Approximate values: calculated results with some random noise added.

The approximate HSE06 functional places the E$_{bind}$ for neutral defects (energy released on pairing) for the complex formed by a substitutional tin dopant and a substitutional aluminum dopant in diamond (C) at about 0.3 eV.
For a system consisting of the complex formed by a missing oxygen atom and iron at the titanium position in tetragonal SrTiO$_{3}$ (remark: sensitive to the host's soft mode; the perfect host can distort, which the reference lacks), the approximate HSE06 E$_{bind}$ for neutral defects (energy released on pairing) is 3.11 eV.
The approximate HSE06 value of the E$_{bind}$ for neutral defects (energy released on pairing) for the complex formed by a substitutional boron dopant and a substitutional aluminum dopant in C (Fd$\bar{3}$m) is 2.02 eV.
Q: What is the approximate HSE06 E$_{bind}$ for neutral defects (energy released on pairing) for Mg on Ga's site next to Sn on Ga's site in wurtzite GaN (P63mc)? A: 3.56 eV.
In this work, the E$_{bind}$ for neutral defects (energy released on pairing) for the complex formed by carbon at the phosphorus position and carbon at the phosphorus position in ZB InP (remark: the host may rearrange around C_P–C_P(0)) at the approximate HSE06 level is 1.63 eV.
